- Hf3Ta in contact with a-Al2O3: ML-r2SCAN (remark: a learned potential made the glass) unrelaxed work of separation 4.0 J/m²
- Mg3Ag on amorphous HfSiO4: ML-r2SCAN (remark: a learned potential made the glass) unrelaxed work of separation 1.4 J/m²
- V3Os in contact with a-HfSiO4, interfacial oxygen 4.5 nm⁻²: ML-r2SCAN (remark: a learned potential made the glass) unrelaxed work of separation 2.0 J/m²
- Ru3In in contact with a-Al2O3, interfacial oxygen 4.5 nm⁻²: ML-r2SCAN (remark: a learned potential made the glass) unrelaxed work of separation 2.0 J/m²
- Ba3Nb in contact with a-Al2O3: ML-r2SCAN (remark: a learned potential made the glass) unrelaxed work of separation 2.5 J/m²
- crystalline HfMoC2 in contact with a-Al2O3: ML-r2SCAN (remark: a learned potential made the glass) unrelaxed work of separation 1.4 J/m²
- crystalline Zr3TiN4 on amorphous HfSiO4: ML-r2SCAN (remark: a learned potential made the glass) unrelaxed work of separation 1.4 J/m²
- crystalline NbTaN2 on amorphous HfO2: ML-r2SCAN (remark: a learned potential made the glass) unrelaxed work of separation 1.5 J/m²
- crystalline W3Ir in contact with a-ZrO2, interfacial oxygen 4.5 nm⁻²: ML-r2SCAN (remark: a learned potential made the glass) unrelaxed work of separation 3.3 J/m²
- crystalline OsTa in contact with a-HfO2: ML-r2SCAN (remark: a learned potential made the glass) unrelaxed work of separation 3.7 J/m²
- ReBe on amorphous Al2O3: ML-r2SCAN (remark: a learned potential made the glass) unrelaxed work of separation 2.6 J/m²
- Cd in contact with a-ZrO2: ML-r2SCAN (remark: a learned potential made the glass) unrelaxed work of separation 0.4 J/m²
- Mo3Be in contact with a-HfO2: ML-r2SCAN (remark: a learned potential made the glass) unrelaxed work of separation 2.8 J/m²
- MnGa in contact with a-Al2O3: ML-r2SCAN (remark: a learned potential made the glass) unrelaxed work of separation 0.6 J/m²
- Si3Ba in contact with a-ZrO2: ML-r2SCAN (remark: a learned potential made the glass) unrelaxed work of separation 1.6 J/m²
- PbAl in contact with a-HfO2: ML-r2SCAN (remark: a learned potential made the glass) unrelaxed work of separation 1.2 J/m²
- Pt3Sc in contact with a-ZrO2, interfacial oxygen 2 nm⁻²: ML-r2SCAN (remark: a learned potential made the glass) unrelaxed work of separation 3.5 J/m²
- crystalline Ru3Zr in contact with a-HfSiO4: ML-r2SCAN (remark: a learned potential made the glass) unrelaxed work of separation 2.3 J/m²
- Al3Ru in contact with a-HfO2: ML-r2SCAN (remark: a learned potential made the glass) unrelaxed work of separation 2.1 J/m²
- Re3Au on amorphous Al2O3: ML-r2SCAN (remark: a learned potential made the glass) unrelaxed work of separation 0.9 J/m²
- crystalline WN in contact with a-ZrO2, interfacial oxygen 4.5 nm⁻²: ML-r2SCAN (remark: a learned potential made the glass) unrelaxed work of separation 4.2 J/m²
- crystalline Ti3MoN4 in contact with a-HfO2: ML-r2SCAN (remark: a learned potential made the glass) unrelaxed work of separation 1.9 J/m²
- CdSi on amorphous ZrO2: ML-r2SCAN (remark: a learned potential made the glass) unrelaxed work of separation 1.0 J/m²
- crystalline AlWN2 in contact with a-ZrO2: ML-r2SCAN (remark: a learned potential made the glass) unrelaxed work of separation 3.0 J/m²
- Sn3Ru in contact with a-Al2O3: ML-r2SCAN (remark: a learned potential made the glass) unrelaxed work of separation 0.3 J/m²
- Ti3Co in contact with a-HfSiO4: ML-r2SCAN (remark: a learned potential made the glass) unrelaxed work of separation 2.9 J/m²
- CaTl in contact with a-Al2O3, interfacial oxygen 2 nm⁻²: ML-r2SCAN (remark: a learned potential made the glass) unrelaxed work of separation 2.5 J/m²
- crystalline Ti3NbC4 in contact with a-ZrO2, interfacial oxygen 2 nm⁻²: ML-r2SCAN (remark: a learned potential made the glass) unrelaxed work of separation 4.0 J/m²
- FeSr in contact with a-ZrO2: ML-r2SCAN (remark: a learned potential made the glass) unrelaxed work of separation 2.7 J/m²
- HfTi in contact with a-ZrO2, interfacial oxygen 7 nm⁻²: ML-r2SCAN (remark: a learned potential made the glass) unrelaxed work of separation 3.6 J/m²
- CrHf in contact with a-HfSiO4, interfacial oxygen 2 nm⁻²: ML-r2SCAN (remark: a learned potential made the glass) unrelaxed work of separation 2.5 J/m²
- largely disordered ZrBe on amorphous HfO2: ML-r2SCAN (remark: a learned potential made the glass) unrelaxed work of separation 3.9 J/m²